formula  theory  remark  predicted Tauc bandgap Eg [eV]
amorphous Ge57Sr22La14Nb7 oxide  ML-r²SCAN with HSE06's shift  a learned potential made the glass; this method failed a lab check  4.81
amorphous S22Se78  ML-r²SCAN with HSE06's shift  a learned potential made the glass; this method failed a lab check  1.62
amorphous Sb15Ge4Se68Ta13  ML-r²SCAN with HSE06's shift  a learned potential made the glass; this method failed a lab check  1.45
amorphous 75.8SiO2–10.6B2O3–7.5Ta2O5–6.2Al2O3 (mol%)  ML-r²SCAN with HSE06's shift  a learned potential made the glass; this method failed a lab check  5.51
amorphous As13In12Se75  ML-r²SCAN with HSE06's shift  a learned potential made the glass; this method failed a lab check  1.37
amorphous 25.8Ta2O5–37.7HfO2–30.2SrO–6.3SiO2 (mol%)  ML-r²SCAN with HSE06's shift  a learned potential made the glass; this method failed a lab check  5.07
amorphous Au73Si27 oxide  ML-r²SCAN with HSE06's shift  a learned potential made the glass; this method failed a lab check  3.27
amorphous 72.2SnO2–10.7In2O3–7.7Ga2O3–9.5SiO2 (mol%)  ML-r²SCAN with HSE06's shift  a learned potential made the glass; this method failed a lab check  2.45